At the ML-r2SCAN+rVV10 level, the cubic ZnSe (110)/rhombohedral Sb2Te2Se (0001) interface (remark: this method failed a lab check) shows a work of separation of 0.25 J/m². At the ML-r2SCAN+rVV10 level, the cubic LiBr (100)/tetragonal InGaP2 (100) [zincblende (110)] interface (remark: this method failed a lab check) shows a work of separation of 0.41 J/m². According to ML-r2SCAN+rVV10, the tetragonal GdVO4 (110)/tetragonal TeO2 (101) interface (remark: this method failed a lab check) has a work of separation of 0.70 J/m². At the ML-r2SCAN+rVV10 level, the trigonal CaO2H2 (0001)/cubic Ir2P (111) interface (remark: this method failed a lab check) shows a work of separation of 0.62 J/m². According to ML-r2SCAN+rVV10, the orthorhombic HfSi (210)/orthorhombic CaPtO3 (010) interface (remark: this method failed a lab check) has a work of separation of 3.95 J/m². According to ML-r2SCAN+rVV10, the cubic ScAl3 (111)/cubic TaN (100) interface (remark: this method failed a lab check) has a work of separation of 2.12 J/m². At the ML-r2SCAN+rVV10 level, the rhombohedral MoS2 (0001)/hexagonal Ho (0001) interface (remark: this method failed a lab check) shows a work of separation of 1.91 J/m². According to ML-r2SCAN+rVV10, the hexagonal WSe2 (0001)/tetragonal BaTiO3 (110) interface (remark: this method failed a lab check) has a work of separation of 0.33 J/m². At the ML-r2SCAN+rVV10 level, the cubic Al (111)/cubic Dy2O3 (110) interface (remark: this method failed a lab check) shows a work of separation of 1.21 J/m². At the ML-r2SCAN+rVV10 level, Fm-3m RbF(100) on Fddd Sc2Te3(001) (remark: this method failed a lab check) shows a work of separation of 0.49 J/m². At the ML-r2SCAN+rVV10 level, the trigonal SnS2 (0001)/orthorhombic Cu2MgSiSe4 (010) interface (remark: this method failed a lab check) shows a work of separation of 0.28 J/m². According to ML-r2SCAN+rVV10, the cubic LaPb3 (110)/rhombohedral Bi2GeTe4 (0001) interface (remark: this method failed a lab check) has a work of separation of 0.75 J/m².